Machine-learning estimates, not calculations

formula  symmetry  case  method  remark  result
anatase TiO2  I41/amd  interstitial Li and the Mg-on-Ti substitution on neighbouring sites  ML-estimated HSE06  shallow levels aren't counted  transition level above valence band (+2/+1) 0.7 eV
corundum (Al2O3)  -  complex of Se in place of one O atom and interstitial O  ML-HSE06  shallow levels aren't counted  energy of the +1/0 transition above the valence band top 2.31 eV
monoclinic ZrO2  -  nearest-neighbor pair of In replacing a Zr atom and Cu in place of one Zr atom  estimated HSE06  shallow levels aren't counted  ε(0/-1) − E_V 0.97 eV
wurtzite ZnO  -  Hf_Zn-Zr_Zn complex  surrogate HSE06  shallow levels aren't counted  energy of the +3/+2 transition above the valence band top 2.2 eV
alpha-quartz SiO2  P3221  complex of Na at an interstitial site and one Mg atom in place of a host Si atom at nearest-neighbour separation  surrogate HSE06  shallow levels aren't counted  ε(+2/+1) above the valence band maximum 0.28 eV
c-In2O3  -  one Ca atom in place of a host In atom and F at a site normally held by O on neighbouring sites  surrogate HSE06  shallow levels aren't counted  ε(+1/0) above the valence band maximum 0.33 eV
4H-SiC  -  Au on C's site next to Ge on Si's site  ML-predicted HSE06  shallow levels aren't counted  thermodynamic charge transition level (+2/+1) from the valence band 0.13 eV
rutile GeO2  P42/mnm  Na at a site normally held by Ge with a single Ge vacancy as its nearest neighbour  ML-HSE06  shallow levels aren't counted  0/-1 level, VBM-referenced 0.99 eV
HfO2  Pca21  F on O's site next to interstitial Co  ML-estimated HSE06  shallow levels aren't counted  +2/+1 ionization level above the VBM 4.17 eV
crystalline InGaZnO4, with Ga and Zn ordered in rows  -  Sr_In substitutional defect immediately neighbouring one Al atom in place of a host Ga atom  ML-estimated HSE06  shallow levels aren't counted  transition level for +1/0 relative to the VBM 0.21 eV
CaF2  Fm-3m  arsenic substituting for calcium next to scandium at a calcium site  surrogate HSE06  shallow levels aren't counted  transition level above valence band (+3/+2) 2.08 eV
β-Ga2O3  -  interstitial Li paired with one As atom in place of a host Ga atom at nearest-neighbour distance  ML-predicted HSE06  shallow levels aren't counted  E(+3/+1) − E_VBM 2.48 eV